These calculated values have been blurred a little, so none is exact.

Question: For a complex of a substitutional aluminum dopant and a silicon self-interstitial in Si (elemental silicon) (remark: Al_Si–Si_i(+2) has rearranged away from the named sites; Al_Si–Si_i(+1) has rearranged away from the named sites), what is the transition level above valence band (+2/+1) in approximate DFT-r2SCAN? Answer: -0.08 eV.
Approximate DFT-r2SCAN | a complex of nitrogen replacing oxygen and nitrogen replacing oxygen in cassiterite (tin(IV) oxide) | transition level above valence band (+3/+2) | about 0.41 eV
As for a complex of a substitutional bismuth dopant and a substitutional platinum dopant in Si (elemental silicon) (remark: Bi_Si–Pt_Si(-1) has rearranged away from the named sites; Bi_Si–Pt_Si(-2) has rearranged away from the named sites; at or just beyond a band edge in HSE06), the transition level above valence band (-1/-2) with approximate DFT-HSE06 comes out at about 1.53 eV.
With exchange and correlation described by approximate DFT-HSE06, the transition level above valence band (0/-1) for chlorine replacing selenium in 2H-tungsten(IV) selenide (P63/mmc) (remark: at or just beyond a band edge in HSE06) is about 1.28 eV.
For a complex of boron replacing silicon and phosphorus replacing silicon in HfSiO4 (hafnium(IV) silicate) (I41/amd) (remark: some electrons of B_Si–P_Si(-4) may be the host's own; B_Si–P_Si(-4) may not be converged), we find the approximate DFT-HSE06 transition level above valence band (-2/-4) to be 7.0 eV.
For the transition level above valence band (+1/0) for a complex of calcium replacing gallium and interstitial lithium in beta-gallium sesquioxide, the approximate DFT-r2SCAN value is about 0.0 eV.
For the transition level above valence band (-2/-3) of Ga vacancy in β-Ga2O3 (C2/m) (remark: the host may rearrange around v_Ga(-2); v_Ga can rearrange into a lower defect), approximate PBE0 yields 2.46 eV.
Going by approximate DFT-HSE06, the transition level above valence band (0/-1) for a complex of nitrogen replacing sulfur and niobium replacing molybdenum in 2H-moly disulfide (P63/mmc) should be 0.63 eV.
Approximate DFT-HSE06 predicts the transition level above valence band (0/-2) for a complex of aluminum replacing titanium and gallium replacing titanium in rutile titanium(IV) oxide (P42/mnm) (remark: sensitive to the host's soft mode) to be 0.7 eV.
What does approximate PBE0 give for the transition level above valence band (+2/0) of an oxygen divacancy in InGaZnO4 (indium gallium zinc oxide) (P2/m, an ordered alloy)? about 3.56 eV.
Note that the approximate DFT-HSE06 transition level above valence band (+1/0) for a complex of an arsenic antisite on the boron site and interstitial hydrogen in cubic boron monoarsenide is about 1.3 eV.
Here the transition level above valence band (+2/+1) for Hf on Al's site next to interstitial O in alpha-Al2O3 (R-3c) is given by approximate PBE0 as 0.80 eV.
For a complex of magnesium replacing hafnium and scandium replacing hafnium in m-hafnium(IV) oxide, approximate DFT-r2SCAN gives the transition level above valence band (0/-1) as about 0.06 eV.
For the transition level above valence band (+2/+1) for an oxygen self-interstitial in c-diindium trioxide, the approximate DFT-r2SCAN value is about -0.1 eV.
With approximate DFT-HSE06, the transition level above valence band (+1/0) for a complex of magnesium replacing hafnium and tin replacing hafnium in baddeleyite-type hafnium(IV) oxide (remark: the host may rearrange around Mg_Hf–Sn_Hf(+1); a lower state of Mg_Hf–Sn_Hf(+1) may be missing) is about 0.55 eV.
